ML estimates for real and hypothetical materials:

## CoAl(110) on TeO2(100) (paratellurite structure)
ML-r2SCAN+rVV10 with HSE06 band edges results
ΦBn: 2.04 eV

## ScTi₄N₄ (P2/c, No. 13)
ML-DFT-r2SCAN results
ΔHf: -1.85 eV atom⁻¹

## La15CoO16Se4S8 (Pm)
ML-DFT-r2SCAN results
estimated VBM–CBM gap: 1.00 eV

## GaGeSe glass (atomic ratio Ga:Ge:Se = 8:61:31)
ML-DFT-HSE06 results
remark: a learned potential made the glass
estimated gap without tail states: 1.63 eV

## PbB₂O₃F₂ (P31m, No. 157)
ML-DFT-r2SCAN results
static εr: 12.5

## Li₁₁LaPu₆O₂₄ (P1, No. 1)
ML-DFT-HSE06 results
estimated VBM–CBM gap: 2.21 eV

## CaCdSi₂P₄ (C2, No. 5), P_Cd, growth conditions giving the lowest defect formation energy
ML-r2SCAN+rVV10 with HSE06 band edges results
remark: further charges may be stable
formation energy for EF in the middle of the band gap: 1.55 eV

## LaThB4C2 (R-3m), (01-12) surface
ML-RPBE results
hydrogen adsorption energy calculated with the RPBE functional: -0.72 eV

## Hf₃Al₅ (P2/c, No. 13)
ML-DFT-r2SCAN results
intrinsic resistivity at 300 K: 31.7 μΩ-cm

## Na₅LiZr₂Ga₂Te₁₀ (I4̄, No. 82), (102)-oriented surface, from the bulk band edges
ML-DFT-r2SCAN results
ionisation energy: 5.19 eV

## Al (111)–ML Bi₂Se₃ interface
ML-r2SCAN+rVV10 with HSE06 band edges results
remark: this method failed a lab check
ΦBn: -0.86 eV

## CsCuPTe₂Se (P2₁/c, No. 14), Mgᵢ
an ML model of the study of a defect (r2SCAN, against HSE06's band edges) results
remark: further charges may be stable
defect formation energy at mid-gap under the most favorable growth conditions: 2.63 eV

## CuFe₄AlS₈ (F4̄3m, No. 216), Fe_Al–Al_Fe double antisite, charge: 0
ML-DFT-r2SCAN results
swap energy ΔE_swap for two nearby atoms: 0.35 eV

## KHS (Pbca, No. 61)
ML-DFT-r2SCAN results
electron effective mass m*: 0.48 m_e

## C₄H₁₆I₄N₂O₂Np (P2₁/c, No. 14)
ML-r2SCAN+rVV10 results
hole eff. mass: 3.9 m_e

## double-layer CrSbS₄
ML-r2SCAN+rVV10 results
remark: this method failed a lab check
work of adhesion (Wad): 0.272 J/m2

## K₃PaSn₂O₆ (P3̄m1, No. 164)
ML-DFT-HSE06 results
estimated VBM–CBM gap: 3.39 eV

## GaC₃ (Pnnm, No. 58)
ML-r2SCAN+rVV10 results
ΔHf: 0.20 eV atom⁻¹

## amorphous Sb77La13Al10 oxide
ML-DFT-r2SCAN results
remark: a learned potential made the glass
estimated bandgap with tail states: 2.65 eV

## HfGa3 on β-Ga2O3(001)
ML-r2SCAN with HSE06 band edges results
remark: this method failed a lab check
ΦBn: 0.08 eV

## ZrTb₃N (P4/mmm, No. 123), (001)-oriented surface
ML-DFT-r2SCAN results
surface energy: 1.11 J/m2

## double-layer CoTe
ML-r2SCAN+rVV10 results
remark: this method failed a lab check
work of adhesion (Wad): 0.368 J/m2

## IrPtZn (P2₁3, No. 198)
ML-r2SCAN, from the Fermi surface results
mean plasma frequency: 3.63 eV

## MgMn₂V₄O₁₂ (P3̄m1, No. 164)
ML-r2SCAN+U results
remark: without LO-TO splitting
highest Γ-point phonon frequency: 874 cm⁻¹

## C₁₄H₁₈O₂ (P1̄, No. 2), N_O
ML-DFT-HSE06 results
remark: further charges may be stable
(0/1−) level relative to the valence band maximum: 2.74 eV

## Y3PN4 (R3m), (01-12) surface
ML-DFT-r2SCAN results
surface energy: 1.24 J/m2

## Ce₃In₄Ge (I4/mcm, No. 140)
ML-DFT-r2SCAN results
remark: without LO-TO splitting
highest Γ-point phonon frequency: 176 cm⁻¹

## La2HgO4 (P-3m1)
ML-r2SCAN+U results
remark: without LO-TO splitting
highest Γ-point phonon frequency: 654 cm⁻¹

## Sr₂₁Ti₂GeN₁₈ (P1, No. 1)
ML-DFT-r2SCAN results
static εr: 18.7

## Ho3Te2 (Pnma)
ML-optB88-vdW results
remark: 4f levels left out
estimated VBM–CBM gap: 0.00 eV

## LiScZrON₂ (Imm2, No. 44), Sc_Li
ML-r2SCAN with HSE06 band edges results
remark: further charges may be stable
(1+/0) level relative to the valence band maximum: 2.39 eV

## Ti₃CrC₄ (Cmmm, No. 65), (010)-oriented surface
an ML model of the study of adsorption in HSE06+D4 (starting from r2SCAN's structures) results
ΔE_ads of F (HSE06-D4): -0.29 eV